# A fitted model's guesses for real and hypothetical materials

C5H6N3Br [P-1], (010) surface / ML-r²SCAN+rVV10 / ionization energy 5.73 eV
MgLiTlSiTe₄ [Pc] / ML-r²SCAN+rVV10 / shear modulus 9.4 GPa
Cd₃AgCa₂As₄ [P6̄m2], Ag–Cd antisite pair, charge: 0 / ML-DFT-r2SCAN / energy to exchange two nearby atoms 0.04 eV
Cr₅RbS₈ [C2/m] / ML-HSEsol / static permittivity 12.4
HgCa₂Se₃O₁₂ [P1̄], Se_Ca / ML-r²SCAN with HSE06 band edges (remark: further charges may be stable) / transition level above valence band (0/-1) 3.25 eV
C₁₀H₁₁ClN₂O₂S [P1̄] / ML-r²SCAN+rVV10 / hole mass 9.8 m_e
Sn₂TiCa₃N₆ [Pmc2₁] / ML-DFT-r2SCAN / shear modulus 50 GPa
melt-quenched amorphous Ga₄₆Se₁₀S₄₄ / ML-r²SCAN+D3 (remark: a learned potential made the glass) / formation energy -0.75 eV/atom
NaTaO₃/BaₓPb₁₋ₓTiO₃ (x = 0.5) heterojunction, (001) orientation, at the in-plane lattice constant of SrTiO₃ / an ML model of a dielectric-dependent hybrid + spin-orbit coupling (remark: this method failed a lab check) / electron barrier from the first layer into the second -0.61 eV
Mn₉La₆Na₂Ge₉O₃₈ [P1̄] / ML-DFT-r2SCAN / electronic permittivity by r2SCAN 4.24
Ce₈Te₂ZrO₂₀ [P1̄] / ML-r²SCAN+U / energy of formation -3.29 eV/atom
MoSc₃S₂ [Immm], (110) surface plane / ML-DFT-r2SCAN / work function 3.13 eV